Neural-network predictions for materials that may not exist (not calculations).

With ML-r2SCAN, we obtain for Ru/Rh site exchange in Ru3Rh intermetallic (Pm-3n) (charge: 0) a total energy change on exchanging the positions of two nearby atoms of 0.05 eV.